Approximate values from a learned model for materials that may not exist (not first-principles results)

Crystal & Space group & Theory & Remark & Result \\
\hline
Ca4Au9Mg13 & P-6m2 & ML-DFT (r2SCAN) & - & formation enthalpy -0.58 eV/atom \\
monolayer PtTe2 on Mg(0001) & - & ML-r²SCAN+rVV10 with HSE06 band edges & this method failed a lab check & electron barrier height 0.85 eV \\